ML estimates for real and hypothetical materials (not calculations).

Calculations on Al(111) on ZnO(11−20) (wurtzite structure) with ML-r2SCAN+rVV10 (remark: this method failed a lab check) yield a work of interfacial separation per unit area of 1.5 J/m^2.
With ML-HSE06 + spin-orbit coupling, we obtain for In0.25Al0.625Ga0.125As0.25P0.75/AlP0.625Sb0.375 on GaAs(110) (remark: this method failed a lab check) a valence band offset ΔE_v (positive if lower in the second layer) of -0.6 eV.
With ML-HSEsol, we obtain for Nd3InTe6 in Cmc21 a clamped-ion dielectric permittivity ε(∞) of 9.
With ML-r2SCAN+rVV10, we obtain for Cd(10-10)/monolayer ZrS3 a rigid work of separation of 0.4 J/m^2.
With an ML model of the study of adsorption in HSE06 (starting from r2SCAN's structures), we obtain for a GaHf(10-10) slab in P63/mmc a DFT-HSE06 adsorption energy of atomic hydrogen of -0.8 eV.
With ML-r2SCAN+U, we obtain for Ba6Lu2Ti4O17 in P63/mmc an electron band mass of 4 m₀.
With ML-r2SCAN, we obtain for Sc3AsS2 in Immm an intrinsic resistivity at 300 K of 22 μΩ-cm.
Calculations on Ag2CdSnTe3Se in Cm with ML-r2SCAN yield a bulk modulus of 42 GPa.
Calculations on an AlMo4N5(01-12) slab in R-3 with ML-r2SCAN yield a workfunction of 4.2 eV.
Calculations on non-crystalline Ga13Ge27Te28S32 with ML-HSE06 (remark: a learned potential made the glass) yield a predicted bandgap energy with band tails omitted of 1.7 eV.
Calculations on non-crystalline Ge16Sb12Te36Se36 with ML-r2SCAN+rVV10 (remark: a learned potential made the glass) yield a formation energy relative to the pure elements of -0.1 eV/atom.
With ML-r2SCAN+rVV10, we obtain for Rb2NpI4Br2 in C2/m a m_h* of 2.0 m₀.